Learned estimates of DFT results for materials that may not exist:

## MgPNS2 (space group R-3), neutral N vacancy, N-rich
ML-r2SCAN meta-GGA results
formation energy E_f: 2.94 eV

## Ca8Cu2In (space group C2/m), neutral vacant Cu site, Cu-rich chemical potentials
ML-r2SCAN meta-GGA results
formation energy E_f: 0.44 eV

## IrGaC2 (space group Fm-3m), neutral vacant Ga site, Ga-rich chemical potentials
ML-r2SCAN meta-GGA results
formation energy E_f: -0.09 eV

## SrZn2Fe14Sn2Hg2 (space group P1), neutral vacant Sn site, Sn-rich chemical potentials
ML-r2SCAN meta-GGA results
formation energy E_f: 2.03 eV

## Cu4CoGe2S7 (space group C2), neutral Co vacancy, Co-rich
ML-r²SCAN+rVV10 results
formation energy E_f: 1.56 eV

## ZnFeGe (space group P4/nmm), neutral Fe vacancy, Fe-rich
ML-r2SCAN meta-GGA results
formation energy E_f: 0.70 eV

## GdPbO3 (space group Pnma), neutral vacant Gd site, Gd-rich chemical potentials
ML-r²SCAN+U results
formation energy E_f: 10.95 eV

## Fe3AlN (space group R-3m), neutral Fe vacancy, Fe-rich
ML-r2SCAN meta-GGA results
formation energy E_f: 0.66 eV